| Formula | Symmetry | Functional | Longitudinal sound velocity vL [km s⁻¹] |
|---|---|---|---|
| C12H11IN2S | R3c | ML-r2SCAN+rVV10 | 3.01 |
| LaScAsSe | R3m | ML-r2SCAN+rVV10 | 4.97 |
| AcTi2Te6 | C2/m | ML-r2SCAN+rVV10 | 2.92 |
| ScCrSn4 | P4/mmm | ML-r2SCAN | 3.91 |
| Pt2Ga | I4/mmm | ML-r2SCAN+rVV10 | 4.22 |
| Sc4MgCuGa2 | R-3m | ML-r2SCAN | 5.62 |
| Y2Au6P | Fm-3m | ML-r2SCAN | 3.29 |
| Na2PbNpF8 | Pmmm | ML-r2SCAN | 3.89 |
| Ge5Ga6 | Immm | ML-r2SCAN | 4.66 |
| Y2Sc9Nb4NiPt2 | Imm2 | ML-r2SCAN | 4.76 |
| TiNiCuAl | F-43m | ML-r2SCAN | 6.43 |
| CuMo6Ru3W2S16 | P-3m1 | ML-r2SCAN+rVV10 | 4.78 |
| Ca2Mg3Ir | P6_3/mmc | ML-r2SCAN | 4.40 |
| Ni2AgSn5GePd5 | P4/mmm | ML-r2SCAN | 4.11 |
| SrCo4O8 | C2/m | ML-r2SCAN+U | 6.25 |
| La5Co2 | C2/c | ML-r2SCAN | 2.78 |
| YTi2Ag | Cmcm | ML-r2SCAN | 4.52 |
| GaRhAsO | P4/nmm | ML-r2SCAN+rVV10 | 4.24 |
| Sr2Zr4Pd4O9 | P4/mmm | ML-r2SCAN | 5.89 |
| ZnFe4GaO8 | R3m | ML-r2SCAN+U | 7.26 |
| CsBO2N5 | R-3 | ML-r2SCAN | 3.20 |
| La2Ti6Si5Ni4Rh | Immm | ML-r2SCAN | 6.27 |
| SrMgGa3 | I-4m2 | ML-r2SCAN | 4.72 |
| MnTeSe4 | P2/m | ML-r2SCAN+rVV10 | 3.18 |